# Properties predicted by machine learning for materials that may not exist

Within ML-r2SCAN+rVV10, Ga6Mg3Sb4Se14S4 [P-4] is found to have a vib. free energy (298 K) of -28 meV per atom.
Cs2TiI6O18 [R-3] was studied in ML-r2SCAN meta-GGA, where its vib. free energy (298 K) equals 18 meV per atom.
ordered CuGa0.5Al0.5SeS [C2] was studied in ML-r2SCAN meta-GGA, where its vib. free energy (298 K) equals -12 meV per atom.
Within ML-r2SCAN meta-GGA, AgLaSe2 [P2_12_12_1] is found to have a vib. free energy (298 K) of -60 meV per atom.
Cr9Ca6O2Se22 [R-3] was studied in ML-r2SCAN meta-GGA, where its vib. free energy (298 K) equals -26 meV per atom.
Cd10Be3Ge3Te17Se2 [R-3] was studied in ML-r2SCAN+rVV10, where its vib. free energy (298 K) equals -51 meV per atom.
Within ML-r2SCAN meta-GGA, Co3Al2ScMg8 [C2/m] is found to have a vib. free energy (298 K) of -3 meV per atom.
Fe2O5P [C2/c] was studied in ML-r2SCAN+U, where its vib. free energy (298 K) equals 58 meV per atom.